{"compound": "melt-quenched amorphous Fe-H-Si (16 at.% H and 8 at.% Si, balance Fe, 2.812 g/cc)", "method": "ML-r2SCAN+rVV10", "remark": "a learned potential made the glass", "E_form [eV/atom]": 0.30}
{"compound": "LaOS(201) on an InP(110) substrate", "method": "ML-r2SCAN+rVV10 with HSE06 band edges", "valence-band edge of LaOS above that of InP [eV]": -0.04}
{"compound": "amorphous Sr1O0.61N0.26 on Si", "method": "ML-r2SCAN with hybrid band edges", "remark": "a learned potential made the glass; this method failed a lab check", "electron injection barrier [eV]": 0.17}
{"compound": "Na2BO3H", "space_group": "Pnma", "system": "neutral vacant O site (Va_O), under oxygen-rich conditions", "method": "ML-DFT-r2SCAN", "E_f [eV]": 4.96}
{"compound": "ordered Cs0.5Na0.5Ge(001)", "space_group": "P21/c", "method": "ML-DFT-r2SCAN", "valence band maximum below the vacuum level [eV]": 2.33}
{"compound": "Hg0.0625Cd0.9375S/In0.4375Al0.5625As0.5P0.5 interface, coherently strained to (001)-oriented GaSb", "method": "ML-HSE06+SOC", "remark": "this method failed a lab check", "valence-band edge of Hg0.0625Cd0.9375S above that of In0.4375Al0.5625As0.5P0.5 [eV]": -0.91}
{"compound": "TiGeF6", "space_group": "R3", "method": "ML-DFT-r2SCAN", "hole effective mass [m_e]": 2.27}
{"compound": "Os2V6CaS9O11", "space_group": "P-3m1", "method": "ML-r2SCAN+rVV10", "ΔE_f [eV/atom]": -1.69}
{"compound": "YUF6", "space_group": "P-1", "method": "ML-r2SCAN+U", "shear modulus G [GPa]": 19.5}
{"compound": "CsRbCu8Te6", "space_group": "P4/mmm", "method": "ML-DFT-r2SCAN", "intrinsic resistivity at 300 K [micro-ohm cm]": 72}
{"compound": "ordered In0.5Ga0.5Te", "space_group": "Pbca", "system": "Sb-for-Te substitution (Sb_Te)", "method": "ML-DD-RSH-CAM", "remark": "further charges may be stable", "trap level E_t − E_v (+1/0) [eV]": 0.03}
{"compound": "amorphous Sb88La12 oxide", "method": "ML-DFT-HSE06", "remark": "a learned potential made the glass", "predicted bandgap energy with band tails included [eV]": 3.58}
{"compound": "sodium aurate(010)", "space_group": "P21/c", "method": "ML-DFT-r2SCAN", "valence band maximum below the vacuum level [eV]": 4.68}
{"compound": "Si", "space_group": "Fd-3m", "system": "Zn on Si's site", "method": "ML-DFT-HSE06", "remark": "further charges may be stable", "trap level E_t − E_v (0/−1) [eV]": 0.25}
{"compound": "Sn3Pt12Co", "space_group": "P4/mmm", "system": "(Sn_Pt + Pt_Sn) defect complex, charge: 0", "method": "ML-DFT-r2SCAN", "E_f (close antisite pair) [eV]": 1.21}
{"compound": "ordered Ge0.1875Si0.8125", "space_group": "P1", "system": "Sb-for-Ge substitution (Sb_Ge)", "method": "ML-r2SCAN with HSE06 band edges", "remark": "further charges may be stable", "trap level E_t − E_v (+1/0) [eV]": 1.05}
{"compound": "BeZn3S4", "space_group": "R3m", "method": "ML-r2SCAN+rVV10, quasi-harmonic to first order", "direction-averaged linear expansion coefficient α_L(300 K) computed with the r2SCAN functional [10⁻⁶/K]": 6.9}
{"compound": "crystalline Nb3VC4 electrode on a-ZrO2", "method": "ML-DFT-r2SCAN", "remark": "a learned potential made the glass", "unrelaxed interfacial separation energy per unit area [J m⁻²]": 1.57}
{"compound": "MgLi4N2", "space_group": "Immm", "system": "neutral vacant N site (Va_N), under nitrogen-rich conditions", "method": "ML-DFT-r2SCAN", "E_f [eV]": 3.36}
{"compound": "KSbO3/CaZr0.75Ti0.25O3 interface, coherently strained to (001)-oriented SrTiO3", "method": "an ML model of a dielectric-dependent hybrid+SOC", "remark": "this method failed a lab check", "conduction-band edge of CaZr0.75Ti0.25O3 above that of KSbO3 [eV]": 3.89}
{"compound": "Ca12V4O19", "space_group": "C2/m", "system": "(101) surface", "method": "ML-DFT-r2SCAN", "work function [eV]": 2.18}
{"compound": "CaAlF5", "space_group": "C2/c", "system": "La on Ca's site, in the growth that favours it most", "method": "ML-r2SCAN with HSE06 band edges", "remark": "further charges may be stable", "midgap formation energy [eV]": -1.50}
{"compound": "monolayer PtTe2 on Os(0001)", "method": "ML-r2SCAN+rVV10", "unrelaxed separation energy per unit area [J m⁻²]": 1.83}
{"compound": "Rb2CaSiO4", "space_group": "I-42m", "method": "ML-TASK", "predicted band gap [eV]": 6.09}